Surrogate-model predictions

formula & theory & remark & result \\
\hline
TaGe$_{2}$(10-10)/ScRh$_{3}$(111) stack & estimated r²SCAN+rVV10 & - & work of interfacial separation 3.88 J m⁻² \\
NiAl(110)/hexagonal CdSe(0001)A stack & estimated r²SCAN+rVV10 & this method failed a lab check: work of separation & work of interfacial separation 1.06 J m⁻² \\
Nb$_{3}$B$_{2}$(111)/Ag$_{2}$BaS$_{2}$(10-11) stack & estimated r²SCAN+rVV10 & this method failed a lab check: work of separation & work of interfacial separation 1.97 J m⁻² \\
CuZn(110) on a Ta$_{2}$O$_{5}$(100) substrate & estimated r²SCAN+rVV10 & this method failed a lab check: a work of adhesion's change between two substrates & work of separation (WoS) 0.75 J m⁻² \\
Pm-3m Ti3InN(110) on F-43m InAs(110) & estimated r²SCAN+rVV10 & this method failed a lab check: work of separation & work of interfacial separation 2.6 J m⁻² \\
LaPd$_{3}$(100)/NdGa$_{2}$(10-12) stack & estimated r²SCAN+rVV10 & - & work of interfacial separation 3.51 J m⁻² \\
CoGa(110)/ZrTe$_{3}$(001) stack & estimated r²SCAN+rVV10 & - & work of interfacial separation 1.52 J m⁻² \\
ZrAl$_{3}$(001)/LaCuO$_{2}$(01-12) stack & estimated r²SCAN+rVV10 & this method failed a lab check: work of separation & work of interfacial separation 1.37 J m⁻² \\
Nb$_{2}$B$_{3}$(010)/CoSi$_{2}$(111) stack & estimated r²SCAN+rVV10 & - & work of interfacial separation 4.13 J m⁻² \\
LaH$_{2}$(111)/LaPt$_{2}$(111) stack & estimated r²SCAN+rVV10 & - & work of interfacial separation 1.78 J m⁻² \\
ZnSnP$_{2}$(100)/cubic ZnS(100) stack & estimated r²SCAN+rVV10 & - & work of interfacial separation 0.87 J m⁻² \\
Ba$_{3}$SnO(100)/LiO(0001) stack & estimated r²SCAN+rVV10 & this method failed a lab check: work of separation & work of interfacial separation 1.57 J m⁻² \\
TaRu(110)/Au(111) stack & estimated r²SCAN+rVV10 & - & work of interfacial separation 3.46 J m⁻² \\
Fm-3m Th(111) on P6/mmm YCo5(11-21) & estimated r²SCAN+rVV10 & - & work of interfacial separation 3.57 J m⁻² \\
AlB$_{2}$(0001)/LiO(11-20) stack & estimated r²SCAN+rVV10 & this method failed a lab check: work of separation & work of interfacial separation 5.29 J m⁻² \\
Sr(001) on an Y$_{2}$Si$_{2}$O$_{7}$(111) substrate & estimated r²SCAN+rVV10 & this method failed a lab check: a work of adhesion's change between two substrates & work of separation (WoS) 0.88 J m⁻² \\
NiAl(110) on a B-terminated ScB$_{2}$(11−21) substrate & estimated r²SCAN+rVV10 & this method has passed no lab check, and failed one on pairs that react & work of separation (WoS) 3.52 J m⁻² \\
LaPd$_{3}$(100)/ZnAl$_{2}$Te$_{4}$(100) stack & estimated r²SCAN+rVV10 & this method failed a lab check: work of separation & work of interfacial separation 1.75 J m⁻² \\
Pm-3m ScF3(110) on Fm-3m NaCl(100) & estimated r²SCAN+rVV10 & - & work of interfacial separation 0.26 J m⁻² \\
NiSi(011)/Al(111) stack & estimated r²SCAN+rVV10 & - & work of interfacial separation 2.18 J m⁻² \\
SnF$_{3}$(110)/LaYO$_{3}$(001) stack & estimated r²SCAN+rVV10 & - & work of interfacial separation 1.17 J m⁻² \\
V$_{8}$N(100)/BaSnO$_{3}$(100) stack & estimated r²SCAN+rVV10 & this method failed a lab check: work of separation & work of interfacial separation 3.68 J m⁻² \\
Hf$_{3}$AlN(010)/Pd(110) stack & estimated r²SCAN+rVV10 & - & work of interfacial separation 5.61 J m⁻² \\
CaIn$_{2}$P$_{2}$(0001)/MgH$_{2}$(101) stack & estimated r²SCAN+rVV10 & - & work of interfacial separation 0.94 J m⁻² \\